ML-DFT (r2SCAN) gives CuLa on amorphous HfO2 (remark: a learned potential made the glass) a work per unit area to separate the interface without relaxation of 3.0 J m⁻². ML-r2SCAN with HSE06 band edges gives Ti on Zr's site in Ba2ZrO4 [I4/mmm] (in the growth that favours it most) (remark: further charges may be stable) a formation energy for EF in the middle of the band gap of 0.2 eV. ML-DFT (r2SCAN) gives the (100) surface of RaSc2O4 [Pnma] a VBM depth below vacuum of 3.1 eV. ML-r2SCAN+rVV10 with HSE06 band edges predicts that a R-3m KErTe2(11-20)/P6_3/mmc WSe2(0001) stack (remark: 4f levels left out) has an Ev(KErTe2) - Ev(WSe2) of 0.4 eV. ML-r2SCAN+rVV10 gives a (11-22)-oriented surface of KGeIO6 [#149] a VBM depth below vacuum of 6.8 eV. ML-r2SCAN+rVV10 with HSE06 band edges gives the Pb(001)/BaO(001) (rock salt type) interface an Ec − EF at the interface of 1.4 eV. ML-HSE06 + spin-orbit coupling predicts that the Ge0.25Si0.75–Ge0.3125Si0.6875 heterointerface on Si(001) (remark: this method failed a lab check) has an Ev(Si0.75Ge0.25) - Ev(Si0.6875Ge0.3125) of -0.1 eV. ML-r2SCAN+rVV10 gives amorphous Si16In7As6S71 (remark: a learned potential made the glass) a density of 2.4 g/cm3. ML-DFT (r2SCAN) predicts that RbTaTeO6 [#74] has an electron effective mass m* of 0.7 mₑ. ML-DFT (r2SCAN) predicts that TiAl3 on Si(001), with segregated Er has a specific interfacial energy of 0.8 J m⁻². ML-DFT (PBEsol) predicts that Er3GaTe2 [#71] has an incompressibility of 65 GPa. ML-DFT (r2SCAN) predicts that LaW4O12 [Immm] has an enthalpy of formation of -2.5 eV atom⁻¹. ML-DFT (r2SCAN) predicts that amorphous Co93P3Y4 alloy (remark: a learned potential made the glass) has a formation energy E_f of 0.0 eV atom⁻¹. ML-DFT (r2SCAN) gives a (01-12)-oriented surface of HgIn [#166] a WF of 4.0 eV. an ML model of a learned potential gives a-Si0.79Ti0.21O2 a density of 2.4 g/cm3. ML-DFT (r2SCAN) gives a neutral vacancy on the cobalt sublattice in CoNi6Sn [#187] (Co-rich growth conditions) a formation energy E_f of 1.1 eV. ML-r2SCAN+U predicts that a (1-11)-oriented surface of PdCaF4 [#2] (from the bulk band edges) has a VBM depth below vacuum of 6.8 eV. ML-r2SCAN+rVV10 gives Y2O2Cl [P-3m1] an enthalpy of formation of -3.4 eV atom⁻¹. ML-r2SCAN+rVV10 with HSE06 band edges predicts that a lithium-on-zinc substitution in AgZn2InTe4 [#121] (growth conditions giving the lowest defect formation energy) (remark: further charges may be stable) has a formation energy for EF in the middle of the band gap of 0.0 eV. ML-DFT (r2SCAN) predicts that CoMoC2 [#162] has an estimated band gap Eg of 0.0 eV. ML-DFT (r2SCAN) gives YNi on BAs(001) a specific interfacial energy of -0.8 J m⁻². ML-DFT (r2SCAN) predicts that V5W2Cr2 [P-1] has a Drude plasma frequency of 4.2 eV. ML-DFT (r2SCAN) gives HfOPd6 [#123] a Drude plasma frequency of 3.4 eV. ML-r2SCAN+rVV10 gives a-Ge13S18Se15Te54 (remark: a learned potential made the glass) a modulus of elasticity of 18 GPa.